Surrogate-model predictions

formula; theory; remark; work of separation [J/m²]
P-3m1 Ag2BaS2(0001) on Fm-3m GeTe(111); ML-r2SCAN+rVV10; -; 0.74
Pnma TiB(210) on Fm-3m TaN(100); ML-r2SCAN+rVV10; -; 4.24
Nb2C (100) on top of MoGe2 (001); ML-r2SCAN+rVV10; -; 3.67
ScSb (100) on top of Na3OCl (100); ML-r2SCAN+rVV10; this method failed a lab check: work of separation; 0.95
Ni3C (11-23) on top of PdHg (101); ML-r2SCAN+rVV10; -; 2.84
SiS2 (010) on top of MgIn2S4 (100); ML-r2SCAN+rVV10; -; 0.18
Bi4Se3 (0001) on top of Sb2S3 (100); ML-r2SCAN+rVV10; this method failed a lab check: work of separation; 0.26
Fm-3m Ag(111) on P6/mmm NbB2(11-20); ML-r2SCAN+rVV10; -; 2.34